Within ML-r2SCAN+rVV10, Bi₅ZrSr₈As₂ [I-4, No. 82] is found to have a plasma frequency of 1.07 eV.

Within ML-HSE06, the (100) facet of InBa₁₁Sb₉ [Iba2, No. 45] (from the bulk band edges) is found to have an ionization energy of 3.77 eV.

K2GaTh5O11N [P21/m] was studied in an ML model of a calculation of effective masses (r2SCAN on HSE06's structure, without spin-orbit coupling), where its mean hole mass equals 4.4 mₑ.

SrRuO₃ (100) on a Li₃Sb (100) substrate was studied in ML-r2SCAN+rVV10 with HSE06 band edges (remark: this method failed a lab check), where its electron barrier equals 1.16 eV.

Within ML-r2SCAN+rVV10, Al₆TeSe₂S₆ [I4₁md, No. 109] is found to have a mean electron mass of 0.51 m_e.

The (10-110) facet of TaLiB₃ [R-3m, No. 166] was studied in ML-RPBE, where its adsorption energy of S by RPBE equals -2.29 eV.

Gd and Zr on each other's sites in Zr3Gd2O [P4132] (charge: 0) was studied in ML-r2SCAN, where its energy to exchange two nearby atoms equals 0.78 eV.

Within ML-r2SCAN+rVV10 with HSE06 band edges, monolayer MoTe2 on Nb(110) (remark: this method failed a lab check) is found to have an electron barrier of 0.62 eV.

MoHf₂Ba₄O₁₁ [P-1, No. 2] was studied in ML-HSE06, where its estimated band gap equals 3.40 eV.

Within ML-r2SCAN, Ca5Sn2O8 [P3m1] is found to have a bulk modulus of 87 GPa.

amorphous As60Sc40 oxynitride with 18% N was studied in ML-r2SCAN (remark: a learned potential made the glass), where its estimated gap with tail states equals 2.93 eV.

Within ML-HSE06, Mg₂As₂S₆ [C2/m, No. 12] is found to have an estimated band gap of 3.05 eV.